Estimates, from a fitted model

For each compound: ML-estimated bandgap [eV]; ML-estimated Young's modulus [GPa]; ML-estimated polycrystalline shear modulus [GPa]; ML-estimated thermal conductivity κ [W/(m K)]
CdTi3O6, 0.80 170 61 2.47
PtGeSe2S2, 1.33 55 22.5 6.3
KLaS6Ti2, 0.95 58 23.2 0.73
Nb3NO6, 2.53 210 77 2.65
Si0.893P0.057Se, 1.96 36 14.1 2.35
TeGeSe3, 1.24 35 14.1 0.84
SrHgGe0.7Sn0.3S4 [Ama2, No. 40], 2.88 50 19.4 0.65
NdBi1.8Ga0.2ClO4, 2.39 90 35.6 1.32
B1.5Tl0.5SO2, 3.37 34 13.7 2.32
K2Na2Ga2Ge3Se11, 2.38 29 11.1 0.76
In0.09Sn0.91Te, 0.27 55 20.1 1.67
Ge0.4Te0.2Pb0.6Se0.8, 0.61 40 15.6 0.455
VOsO4, 0.32 260 101 8.8
Ba2LaInTe5, 1.43 43 16.6 0.56
FeTe0.84S0.16 [P4/nmm, No. 129], 0.48 49 19.4 2.60
CuBiP2Se2.4Te3.6, 0.80 34 13.4 1.09
Si0.9Pb0.1, 0.52 120 50.0 12.0
Al0.9Ga0.1N, 5.67 310 125 27.7
Ga1.71Cu0.29S2.9, 2.53 70 27.1 3.31
GdLiCP2H2O7, 6.27 77 30.5 2.04
SbSeCl, 1.96 29 11.9 1.10
CsPbBr1.25Cl1.75, 2.68 21 8.2 0.366
LaVSe2O8, 2.79 80 32.5 1.43
KDy2S4Cu, 2.04 79 31.3 1.66